Surrogate-model predictions

Crystal, Method, Remark, Interfacial work of separation [J/m2]
TaIr3(110) (Pm-3m) on top of CuMnAs(001) (P4/nmm), ML-r2SCAN+rVV10, -, 4.36
FeNi3(111) (Pm-3m) on top of Ti3Al(0001) (P63/mmc), ML-r2SCAN+rVV10, -, 4.87
Fd-3m LaMg2(100) on P63/mmc Ti2InN(0001), ML-r2SCAN+rVV10, -, 2.55
Nb2GaC(0001) (P63/mmc) on top of AgBr(100) (Fm-3m), ML-r2SCAN+rVV10, this method failed a lab check: work of separation, 2.24
Ga2O3(01-12) (R-3c) on top of YScO3(110) (Pnma), ML-r2SCAN+rVV10, -, 2.18
BeO(11-20) (P63mc) on top of BaGeO3(001) (P212121), ML-r2SCAN+rVV10, -, 0.73
DyH2(111) (Fm-3m) on top of Mo3Ge(111) (Pm-3n), ML-r2SCAN+rVV10, -, 2.87
GdSb(100) (Fm-3m) on top of TbZn(111) (Pm-3m), ML-r2SCAN+rVV10, -, 2.07
SnS2(0001) (P-3m1) on top of K2UO4(001) (I4/mmm), ML-r2SCAN+rVV10, -, 0.34
BaMgF4(010) (Cmc21) on top of Ba3V2O8(01-12) (R-3m), ML-r2SCAN+rVV10, -, 0.93
CuZn(110) on CeO2(110), ML-r2SCAN+rVV10, this method failed a lab check: a work of adhesion's change between two substrates, 1.43
Pnma LaFeO3(100) on P-4m2 AlInP2(001) [zincblende (100)], ML-r2SCAN+rVV10, -, 0.92
RhSi(111) (P213) on top of CaMg2As2(0001) (P-3m1), ML-r2SCAN+rVV10, this method failed a lab check: work of separation, 1.91
Nb3Au(100) (Pm-3n) on top of VTc(111) (Pm-3m), ML-r2SCAN+rVV10, -, 5.03
Ni3N(10-11) (P6322) on top of MgF2(100) (P42/mnm), ML-r2SCAN+rVV10, this method failed a lab check: work of separation, 0.78
FePt(001) (P4/mmm) on top of Na(110) (Im-3m), ML-r2SCAN+rVV10, -, 1.75
HfSiO4(100) (I41/amd) on top of KCl(100) (Fm-3m), ML-r2SCAN+rVV10, -, 0.49
VN(100) (Fm-3m) on top of KSnAs(10-10) (P63mc), ML-r2SCAN+rVV10, this method failed a lab check: work of separation, 0.79
KSmS2(0001) (R-3m) on top of Ca2PI(0001) (R-3m), ML-r2SCAN+rVV10, -, 0.21
Fm-3m YSe(100) on Fm-3m NaI(100), ML-r2SCAN+rVV10, this method failed a lab check: work of separation, 0.28
Ca(001) on Ti2N(110), ML-r2SCAN+rVV10, "this method has passed no lab check, and failed one on pairs that react", 1.83
Nb3B4(001) (Immm) on top of ThRh3(110) (Pm-3m), ML-r2SCAN+rVV10, -, 5.21
Zr2InN(0001) (P63/mmc) on top of TbMg(100) (Pm-3m), ML-r2SCAN+rVV10, -, 2.77
Gd3BiO3(100) (C2/m) on top of CsCl(110) (Pm-3m), ML-r2SCAN+rVV10, -, 0.73
Th(111) (Fm-3m) on top of SrBiO3(010) (P21/c), ML-r2SCAN+rVV10, this method failed a lab check: work of separation, 4.37
NbGa3(112) (I4/mmm) on top of WO3(001) (P4/nmm), ML-r2SCAN+rVV10, this method failed a lab check: work of separation, 1.31
P6/mmm TiB2(10-11) on Pnma SnS(100), ML-r2SCAN+rVV10, this method failed a lab check: work of separation, 1.33
Sr(111) on TaN-terminated Ta2N(11−21), ML-r2SCAN+rVV10, "this method has passed no lab check, and failed one on pairs that react", 1.75
RbLaO2(10-14) (R-3m) on top of TiO2(112) (I41/amd), ML-r2SCAN+rVV10, -, 0.68
Fm-3m La(100) on P63mc GaN(11-20), ML-r2SCAN+rVV10, this method failed a lab check: work of separation, 2.92
Y2C3(100) (I-43d) on top of Rb2Se(110) (Fm-3m), ML-r2SCAN+rVV10, this method failed a lab check: work of separation, 0.71
Bi2O2Se(103) (I4/mmm) on top of Ag2BaS2(0001) (P-3m1), ML-r2SCAN+rVV10, -, 0.76